Throughout this document, values are a machine-learned model's estimates of what the named functional would produce, not calculations or measurements. Some random noise has been added.

Going by estimated HSE06, the E_bind (positive = bound) for neutral pair from neutral constituents for a Mn–Ag defect pair (Mn_Ge–Ag_Ge) in diamond-cubic Ge should be 0.1 eV.
The predicted neutral-interstitial binding energy for a vacancy decorated with one Bi on adjacent substitutional sites in Si after capturing the Zn_i defect, using estimated HSE06, is about 4.2 eV.
Note on the Mg2B2V cluster in diamond-cubic germanium (Fd$\bar{3}$m): overall cluster binding energy (all species neutral, positive when more stable than the fully separated parts) with estimated HSE06 is 1.7 eV.
Estimated r2SCAN bulk-to-interface transfer energy (dopant energy at the best interface site minus that in the semiconductor) for one H atom in an interstitial position placed at the TiO2-on-Ge(001) interface (remark: an idealized interface; a learned potential made the glass): -2.4 eV.
Property: pairing energy (positive if bound) for neutral defects; system: the complex formed by a silver interstitial and an oxygen vacancy in wurtzite zinc(II) oxide; estimated HSE06 value: 2.2 eV.
Entry for the Ag-Nb pair (Ag_La–Nb_i) in A-lanthanum oxide: estimated HSE06 binding energy of the complex (> 0 is attractive) for neutral pair from neutral constituents = 6.10 eV.
If estimated r2SCAN is used for the interface between Os(0001) and CaF2(111) containing a sheet density of 7.9e14 Si atoms per cm² (remark: not checked against measurements), the resulting interfacial work of separation (both surfaces relaxed, impurity retained by the one that binds it more strongly) is 0.38 J/m².
Note that the estimated r2SCAN minimum segregation energy (interface minus semiconductor interior, at the most favourable site) for As substituting for Si where Ta0.7Ga0.3O2.2 meets Si(001) (remark: an idealized interface; a learned potential made the glass) is -0.2 eV.
In estimated r2SCAN, the interface segregation energy (referenced to the dopant inside the semiconductor, negative if the best interface site attracts it) associated with the Al0.6Si0.4O1.7/Si(001) heterointerface hosting Nb at an interstitial site (remark: an idealized interface; a learned potential made the glass) is -0.15 eV.
Next is the S_Ge substitutional defect at the interface that Ge(001) forms with PrYO3 (remark: an idealized interface; a learned potential made the glass), where estimated r2SCAN puts the interfacial dopant segregation energy at -3.5 eV.
The estimated HSE06 prediction for the binding energy E_b (energy cost of separating the pair) for neutral pair from neutral constituents of the (Ta_Ge + Se_Ge) complex in diamond-cubic germanium is 1.3 eV.
According to estimated r2SCAN+rVV10, the impurity-modified work of separation for Cu(111) on LiNbO3(11-20) with Si impurities at 6.1e14 cm⁻² between them (remark: this method failed a lab check: a work of adhesion's change between two substrates) equals about 1.5 J/m².
In the estimated r2SCAN+rVV10 description of VB(111) coated with Pd(111), with 5.7e14 atoms/cm² of Zr at the boundary (remark: this method has passed no lab check, and failed one on pairs that react), the relaxed interfacial work of separation is 3.75 J/m².
For the binding energy (positive if they attract) (between neutral defects) of a complex of As-site Br and the Al vacancy in zincblende aluminium arsenide, estimated HSE06 yields 3.9 eV.
Our estimated HSE06 estimate of the interstitial-to-cluster binding energy for one C atom in an interstitial position trapped by a dopant-vacancy complex of composition Si3V in α-Ge (remark: all defects neutral) is 5.42 eV.
Based on estimated r2SCAN, the work of adhesion (energy per area to part the interface into relaxed surfaces, leaving the impurity where the energy is lower) for Fe(110)/NiGe(011) with 4.7 atoms/nm² of N between film and substrate (remark: not checked against measurements) is estimated at 2.3 J/m².
When a ruthenium–rhenium defect pair (Ru(Si)–Re(Si)) in zinc-blende SiGe (an ordered alloy) is treated with estimated HSE06, the binding energy of the complex for neutral defects (> 0 is attractive) is about 0.6 eV.
Estimated r2SCAN work of separation (relaxed separated slabs minus the joined interface, per unit area, with the impurity on its preferred side) for Bi(0001) deposited over C impurities at 1.2e15 cm⁻² on Al-terminated V2AlC(0001) (remark: not checked against measurements): about 0.04 J/m².
